Surrogate-model predictions

crystal & symmetry & case & method & remark & result \\
\hline
β-Ga2O3 & - & Zr_Ga-Cr_i complex & surrogate HSE06 & - & reaction energy gain for Zr_Ga(+1) + Cr_i(+1) → Zr_Ga–Cr_i(+2) -0.4 eV \\
wurtzite AlN & - & one Ca atom in place of a host Al atom and Si at a site normally held by N side by side & ML-predicted HSE06 & shallow levels aren't counted & ε(-1/-2) − E_V 3.47 eV \\
4H-SiC & P63mc & substitutional P on the Si site and the Mg_C substitutional defect side by side & ML-predicted HSE06 & shallow levels aren't counted & transition level for +1/0 relative to the VBM 1.04 eV \\
hexagonal La2O3 & - & complex of beryllium substituting for lanthanum and a H_i interstitial & ML-predicted HSE06 & - & binding energy (positive if they attract) (between neutral defects) 4.84 eV \\